intermetallic Zr5Rh3 (P63/mcm, hexagonal) | ML-r2SCAN | D_calc 8.30 g/cc
CsZr3As2O12 (C2/c, monoclinic) | ML-r2SCAN | D_calc 4.63 g/cc
Ir3Mn2Pd (P4/mmm) | ML-r2SCAN | D_calc 15.9 g/cc
intermetallic Pd5Ni2Au4 (Pmm2, orthorhombic) | ML-r2SCAN | D_calc 14.3 g/cc
Ca3BN3 (P63/m, hexagonal) | ML-r2SCAN | D_calc 2.85 g/cc
Rh2Ni9 (R-3) | ML-r2SCAN | D_calc 9.9 g/cc
intermetallic Y3NiAu (Pmc21, orthorhombic) | ML-r2SCAN | D_calc 7.14 g/cc
SmInTe2 (samarium indium telluride) (R-3m, rhombohedral) | ML-r2SCAN+rVV10 | D_calc 6.28 g/cc
CsAlPo2 (Pc, monoclinic) | ML-r2SCAN+rVV10 | D_calc 5.72 g/cc
Er5CoSb2 (erbium cobalt antimonide) (Pnma, orthorhombic) | ML-r2SCAN | D_calc 9.2 g/cc
HfV63N64 (hafnium vanadium nitride) (Fm-3m, cubic) | ML-r2SCAN | D_calc 6.34 g/cc
Na3Co2CrO6 (sodium cobalt chromium oxide) (P-3m1, trigonal) | ML-r2SCAN+U | D_calc 4.71 g/cc
Mg4CuS5 (magnesium copper sulfide) (Immm, orthorhombic) | ML-r2SCAN | D_calc 3.12 g/cc
K3Se3Cl (P-4m2, tetragonal) | ML-r2SCAN+rVV10 | D_calc 2.96 g/cc
MgScZrN3 (Imm2) | ML-r2SCAN | D_calc 4.92 g/cc
BaPuF6 (barium plutonium fluoride) (P4/n, tetragonal) | ML-r2SCAN+rVV10 | D_calc 6.45 g/cc